Surrogate-model predictions

We ran ML-predicted r2SCAN+rVV10 on the CaWO4(112)/Pt(111) interface (remark: this method failed a lab check: a work of adhesion's change between two substrates) and found that its ideal work of separation is 0.8 J/m^2.